tetragonal Ba4 Cu6 Ge7 Si1 Sn2 [P4̄m2, No. 115] was studied in ML-r²SCAN, where its cohesive energy with SOC equals 3.77 eV atom⁻¹. Within ML-r²SCAN, Tc3N5 [Cmmm] is found to have a total magnetic moment per atom of 0.000 μ_B/atom. monoclinic As3 Be2 Co3 Sb4 Sn12 [C2/c, No. 15] was studied in ML-r²SCAN, where its spin polarisation of the current equals 21 %. monoclinic Ge4 Ni6 Rh3 Sb2 [C2/m, No. 12] was studied in ML-r²SCAN, where its interband imaginary permittivity ε″ at 1 eV equals 34.7.